## MnIr2Ge3 in Cmmm
ML-r²SCAN results
energy of the lowest non-ferromagnetic order relative to the ferromagnetic state: -31 meV per magnetic atom

## Pm-3m BaZrO3(110) on top of F-43m AlP(111)B, fit 3
ML-r²SCAN+rVV10 with HSE06 band edges results
conduction band offset of BaZrO3 with respect to AlP: 0.00 eV

## Mg2CrNb2O8 in P-1
ML-r²SCAN results
Eg (r2SCAN, no SOC): 1.06 eV

## Ba2PaEuO6 in R-3m
ML-r²SCAN results
ρ: 7.12 g cm⁻³